{"compound": "I4/mmm Ca2ZnN2(001) on P21/c ZnAs2(100)", "method": "ML-r2SCAN+rVV10 with HSE06 band edges", "valence-band edge of the film above that of the substrate [eV]": -0.20}
{"compound": "CH5KO6P2", "space_group": "Cc, monoclinic", "method": "ML-r2SCAN+rVV10", "shear modulus G [GPa]": 13.7}
{"compound": "Cmcm YGe(001) on Cmc21 MoP2(010)", "method": "ML-r2SCAN+rVV10", "remark": "this method failed a lab check", "ideal work of separation (W_sep) [J/m^2]": 1.74}
{"compound": "Ti(0001)/monolayer ZrS3 junction", "method": "ML-r2SCAN+rVV10", "unrelaxed W_sep [J/m^2]": 6.47}
{"compound": "CNTaTi", "space_group": "P63mc, hexagonal", "system": "Ti and Ta on each other's sites, charge: 0", "method": "ML-r²SCAN", "close anti-site pair energy [eV]": 0.03}
{"compound": "(110)-oriented AlGa2 surface", "space_group": "I4/mmm, tetragonal", "method": "ML-r²SCAN", "work function Φ [eV]": 4.24}
{"compound": "(110)-oriented Ca3Li2Zn8Zr3 surface", "space_group": "Im-3m, cubic", "method": "ML-r²SCAN", "surface energy per unit area [J/m^2]": 1.10}
{"compound": "ClFMg", "space_group": "I4/m, tetragonal", "method": "ML-r²SCAN", "remark": "without LO-TO splitting", "highest Γ-point phonon frequency [cm^-1]": 487}
{"compound": "LaO22Sb4Ta3Ti3", "space_group": "P-1, triclinic", "method": "ML-r²SCAN", "m_e* [m_e]": 3.3}
{"compound": "Mg3BN3", "space_group": "P4/mmm", "system": "Li on Mg's site", "method": "an ML model of the study of a defect (r2SCAN, against HSE06's band edges, with one trapped carrier's self-interaction removed)", "remark": "further charges may be stable", "energy of formation of the defect with the Fermi energy at the gap centre, in the growth limit that favours it [eV]": 0.40}
{"compound": "Ag3Nb2O10Pd3", "space_group": "Pmmm, orthorhombic", "method": "ML-r²SCAN", "formation energy per atom [eV atom⁻¹]": -1.32}
{"compound": "Y2LuBi9", "space_group": "P63/mmc", "method": "ML-r²SCAN", "ρ(300 K) [μΩ-cm]": 66}
{"compound": "amorphous Mg53Al47 oxynitride with 10% N", "method": "ML-r2SCAN+rVV10", "remark": "a learned potential made the glass", "density (d) [g/cm³]": 2.99}
{"compound": "amorphous In45Sn24Zn17Al14 oxide", "method": "ML-r²SCAN", "remark": "a learned potential made the glass", "low-frequency dielectric constant": 14.6}
{"compound": "As2Fe2Mg", "space_group": "P-4m2, tetragonal", "method": "ML-r²SCAN", "formation energy per atom [eV atom⁻¹]": -0.19}
{"compound": "junction between HgxZn1−xSe (x = 0.3125) and Al0.8125Ga0.1875As0.25Sb0.75 on GaAs(001)", "method": "ML-HSE06+SOC", "remark": "this method failed a lab check", "conduction-band edge of the second layer above that of the first layer [eV]": 0.63}